# Values estimated by a neural network (not calculations)

crystal & method & remark & static k value \\
\hline
a-Hf-Ta-La-Sc-O (cation ratio Hf:Ta:La:Sc = 63:17:13:7) & ML-r2SCAN meta-GGA & a learned potential made the glass & 20.2 \\
amorphous B62Al19Si14Ge5 oxide & ML-r2SCAN meta-GGA & a learned potential made the glass & 4.12 \\
a-B0.396C0.604:H (4 at.% H, density 2.531 g/cm³) & ML-r2SCAN meta-GGA & a learned potential made the glass & 14.4 \\
amorphous Au75W25 oxide & ML-r2SCAN meta-GGA & a learned potential made the glass & 15.0 \\
amorphous Mg/La-doped HfO2 (11 cation % Mg and 8 cation % La) & ML-r2SCAN meta-GGA & a learned potential made the glass & 19.2 \\
amorphous Ti-doped SrO (15 cation % Ti) & ML-r2SCAN meta-GGA & a learned potential made the glass & 14.1 \\
amorphous Ta59Ba41 oxide & ML-r2SCAN meta-GGA & a learned potential made the glass & 14.4 \\
amorphous Zr66Ti26In8 oxide & ML-r2SCAN meta-GGA & a learned potential made the glass & 24.4 \\